Crystal	Space group	System	Functional	Remark	Result
Mg₄Mn (110)	Im3̄m	-	ML-r²SCAN	-	*H₂O adsorption energy ΔE from r2SCAN -0.7 eV
nickel-iron-tantalum-phosphorus metallic glass (35 at.% Ni, 32 at.% Fe, 15 at.% Ta and 18 at.% P)	-	-	ML-r²SCAN	a learned potential made the glass	density 9.7 g cm⁻³
O₂₈Pa₂Sr₃V₈	C222	-	ML-r²SCAN	-	r2SCAN-calculated ε_inf 3.7
amorphous Al72Ta17S11 oxide	-	-	an ML model of a learned potential	-	density 4.0 g cm⁻³
CaInMgY (100)	F4̄3m	-	ML-r²SCAN	-	surface energy per unit area 0.9 J m-2
Sc (0001)/monolayer BiOBr	-	-	ML-r2SCAN+rVV10 with HSE06 band edges	this method failed a lab check	Schottky barrier height for electrons -0.7 eV
MgMnAgP4	Im-3	Mn and P on each other's sites, charge: 0	ML-r²SCAN	-	close anti-site pair energy 2.1 eV
SiAs4Se8	C222	-	ML-r2SCAN+rVV10	-	bulk modulus K 20 GPa